compound & method & remark & result \\
\hline
SrZr0.75Sn0.25O3/LaGa0.5In0.5O3 on SrSnO3(001) & an ML model of a dielectric-dependent hybrid with spin–orbit coupling & this method failed a lab check & barrier height for holes going from SrZr$_{0.75}$Sn$_{0.25}$O$_3$ to LaGa$_{0.5}$In$_{0.5}$O$_3$ -0.57 eV \\
Fm$\bar{3}$m VN(100)/Fm$\bar{3}$m PbSe(100) stack & ML-r²SCAN+rVV10 with HSE06 band edges & this method failed a lab check & barrier height Φ$_{Bn}$ -0.56 eV \\